# Output of a DFT surrogate (not simulated directly)

ML-HSE06 run on Li2CaSnPbSe4 [P2/c] finished: estimated band gap = 1.69 eV
ML-HSE06 run on Sc2TcO5 [C2/c, #15] finished: estimated band gap = 2.93 eV
ML-HSE06 run on strontium oxyorthosilicate [P63mc, #186] finished: estimated band gap = 4.12 eV
ML-HSE06 run on V4O9 [R-3] finished: estimated band gap = 1.89 eV
ML-DD-RSH-CAM with spin-orbit coupling run on YAgSnTe3 [P21/m] finished: estimated band gap = 1.09 eV
ML-HSE06 run on Sr(BF4)F [Amm2] finished: estimated band gap = 9.74 eV
ML-HSE06 run on Ca2Mn2Ge2N [C2/m, #12] finished: estimated band gap = 0.00 eV
ML-HSE06 run on ZrIn4SnO10 [P-3, #147] finished: estimated band gap = 3.29 eV